# Approximate values from a learned model for known or invented materials (not first-principles results)

With ML-r2SCAN+rVV10, we obtain for orthorhombic CsTl3Br4 in No. 65 a me* of 0.40 m_e.
Calculations on aluminum(111) deposited on Ti-terminated calcium titanate (010) (orthorhombic perovskite structure) with ML-r2SCAN+rVV10 with HSE06 band edges yield an n-SBH of 0.20 eV.
With ML-r2SCAN with HSE06's shift, we obtain for amorphous As20Ge19Te61 (remark: a learned potential made the glass; this method failed a lab check) a predicted optical band gap (Tauc) of 0.65 eV.
Calculations on monoclinic Cr8PaTiSn7As7O48 in No. 5 with ML-r2SCAN+U yield a modulus of elasticity in shear of 114 GPa.
With ML-r2SCAN+rVV10, we obtain for orthorhombic Ca2ZnP2 in No. 36 a valence-band hole effective mass of 0.52 m_e.
With ML-r²SCAN, we obtain for monoclinic Ra3Sr3Ga5O(010) in No. 8 a workfunction of 2.44 eV.
Calculations on amorphous (MgO)0.61(SiO2)0.27(TiO2)0.12 with an ML model of a learned potential yield a mass density ρm of 2.96 g/cc.
With ML-r²SCAN, we obtain for the ScNi/SiGe(001) interface an interface energy per unit area of -0.54 J/m^2.